* Sr5Ag5Pd9 in P-4: ML-r2SCAN meta-GGA resistivity ρ at 300 K 17 micro-ohm cm
* Ca4AuGe3 in Pmm2, orthorhombic: ML-r2SCAN meta-GGA resistivity ρ at 300 K 57 micro-ohm cm
* Mg36Sc7Cu7Ni in P4/mmm: ML-r2SCAN meta-GGA resistivity ρ at 300 K 26 micro-ohm cm
* VCoRh in Cm, monoclinic: ML-DFT (PBEsol) resistivity ρ at 300 K 35 micro-ohm cm
* Ac3SbSe2 in Immm: ML-r2SCAN meta-GGA resistivity ρ at 300 K 23 micro-ohm cm
* Pd5AgBi2 in I4/mmm, tetragonal: ML-PBEsol + spin-orbit coupling resistivity ρ at 300 K 25 micro-ohm cm
* ErAgSi in P63/mmc, hexagonal: ML-r2SCAN meta-GGA resistivity ρ at 300 K 51 micro-ohm cm
* Ta4AlN3 in P63/mmc, hexagonal: ML-r2SCAN meta-GGA resistivity ρ at 300 K 52 micro-ohm cm
* Y8AlGaSi6 in Pmm2: ML-DFT (PBEsol) resistivity ρ at 300 K 42 micro-ohm cm
* Cr3SiSe2 in Immm: ML-r2SCAN meta-GGA resistivity ρ at 300 K 61 micro-ohm cm
* YSi3 in P63/mmc, hexagonal: ML-DFT (PBEsol) resistivity ρ at 300 K 18 micro-ohm cm
* Sc2Cd3Ag3 in Pmmm: ML-r2SCAN meta-GGA resistivity ρ at 300 K 18 micro-ohm cm
* FeY4 in I4/m: ML-DFT (PBEsol) resistivity ρ at 300 K 110 micro-ohm cm
* V3Fe5 in P-31m, trigonal: ML-r2SCAN meta-GGA resistivity ρ at 300 K 29 micro-ohm cm
* La2Zn in I4/mmm, tetragonal: ML-DFT (PBEsol) resistivity ρ at 300 K 68 micro-ohm cm
* RbAg3Sn4 in P4/mmm, tetragonal: ML-DFT (PBEsol) resistivity ρ at 300 K 23 micro-ohm cm